At the ML-r²SCAN shifted to the HSE06 gap + spin-orbit coupling level, LaIBr2 (P21/m) shows an Abbe number of 17.8.